# Machine-learning estimates (not simulated directly)

- Y4Sb3AsSe12 in R3: ML-r2SCAN and r2SCAN+rVV10 static ε<sub>r</sub> 27.8
- CaLaMgO<sub>6</sub>Sb in Pc: ML-r2SCAN meta-GGA static ε<sub>r</sub> 16.7
- bismuth niobium fluoride BiNbF<sub>8</sub> in P2<sub>1</sub>/m: ML-r2SCAN and r2SCAN+rVV10 static ε<sub>r</sub> 14.6
- Al<sub>3</sub>GaIn<sub>3</sub>Mo<sub>4</sub>O<sub>21</sub> in R-3m: ML-r2SCAN+U static ε<sub>r</sub> 19.6
- Na2SrGeS4 in Cmcm: ML-r2SCAN+rVV10 static ε<sub>r</sub> 10.5
- F<sub>11</sub>Fr<sub>4</sub>NaTiV in P-1: ML-r2SCAN+U and HSE06 static ε<sub>r</sub> 7.8
- Fe<sub>7</sub>O<sub>20</sub>P<sub>4</sub> in P-1: ML-r2SCAN+U and HSE06 static ε<sub>r</sub> 13.1
- Ca2SnO3 in P-3m1: ML-r2SCAN+U, with HSE06's ε∞ static ε<sub>r</sub> 20.5
- OS<sub>4</sub>Se<sub>7</sub>Si<sub>5</sub>Zr in P-1: ML-r2SCAN and r2SCAN+rVV10 static ε<sub>r</sub> 5.98
- Ca<sub>4</sub>Ge<sub>3</sub>O<sub>16</sub>Ti<sub>3</sub> in P-4m2: ML-r2SCANh static ε<sub>r</sub> 27.0
- ordered MgTe<sub>0.25</sub>Se<sub>0.75</sub> in R-3m: ML-r2SCAN and r2SCAN+rVV10 static ε<sub>r</sub> 17.4
- thallium indium aluminum arsenide TlInAl<sub>2</sub>As<sub>4</sub> in I-4: ML-r2SCAN meta-GGA static ε<sub>r</sub> 14.6
- zinc aluminum oxide ZnAl<sub>2</sub>O<sub>4</sub> in Fd-3m: ML-PBEsol+U static ε<sub>r</sub> 9.1
- strontium vanadium oxide SrV<sub>2</sub>O<sub>6</sub> in Pnma: ML-HSE06 hybrid DFT static ε<sub>r</sub> 15.5
- CrMnO<sub>8</sub>Sb<sub>2</sub> in Cmmm: ML-r2SCAN+U, with HSE06's ε∞ static ε<sub>r</sub> 12.0
- O<sub>4</sub>SiV<sub>2</sub> in Pnma: ML-r2SCAN+U and HSE06 static ε<sub>r</sub> 6.6